Approximate values from a learned model for possibly hypothetical materials:

orthorhombic GeTe<sub>2</sub> (germanium ditelluride) (#43) by ML-r2SCAN+rVV10 and r2SCAN -> highest thickness coupling coefficient k_t² 0.3 %
Ce3ReO7 (C2221) by ML-DFT-r2SCAN -> elastic tensor component C<sub>44</sub> 70 GPa
monoclinic HgPb<sub>2</sub>O<sub>2</sub>Cl<sub>2</sub> (#12) by ML-r2SCAN+rVV10 -> density ρ 8.0 g cm⁻³
orthorhombic Tl<sub>4</sub>KI<sub>5</sub> (#71) by ML-r2SCAN + SOC -> coefficient α of the SOC-induced valence-band spin splitting 0.000 eV Å
orthorhombic InCe<sub>2</sub>C<sub>3</sub> (#71) by ML-DFT-r2SCAN -> maximum sphere-projected spin moment 0.6 Bohr magnetons
monoclinic GaSiO<sub>2</sub> (#5) by ML-DFT-r2SCAN -> universal anisotropy factor A<sub>U</sub> 3
hexagonal AgSc<sub>3</sub>SiSe<sub>7</sub> (#173) by ML-r2SCAN+rVV10 and r2SCAN -> highest thickness coupling coefficient k_t² 10.7 %
rhombohedral HoCe<sub>6</sub>O<sub>12</sub> (#148) by ML-DFT-r2SCAN -> max. phonon frequency 581 1/cm
cubic Nb<sub>3</sub>CuGeB<sub>6</sub>Rh<sub>16</sub> (#204) by ML-DFT-r2SCAN -> magnetization 0.03 T
film of orthorhombic Sc<sub>2</sub>S<sub>3</sub>(001) on cubic In<sub>2</sub>O<sub>3</sub>(100) by ML-r2SCAN+rVV10 -> interfacial dipole 0.2 eV
rhombohedral Cs<sub>6</sub>OBr<sub>4</sub> (#167) by ML-r2SCAN+rVV10 -> band gap pressure coefficient 153 meV/GPa
triclinic TiNa<sub>2</sub>Si<sub>6</sub>O<sub>15</sub> (#2) by ML-DFT-r2SCAN -> valence-band Fröhlich constant 9
orthorhombic In<sub>8</sub>Ga<sub>3</sub>Sr<sub>3</sub> (#71) by ML-DFT-r2SCAN -> colour parameter L* 85
film of tetragonal CdSnP<sub>2</sub>(101) on hexagonal WS<sub>2</sub>(0001) by ML-r2SCAN+rVV10 -> interfacial dipole 0.1 eV
film of B2 TbZn(100) on L12 ThRh<sub>3</sub>(111) by ML-r2SCAN+rVV10 -> contact potential V<sub>c</sub> 0.0 eV
tetragonal ZrB (zirconium monoboride) (#141) by ML-DFT-r2SCAN -> spectral width of the hyperbolic regime 0.00 eV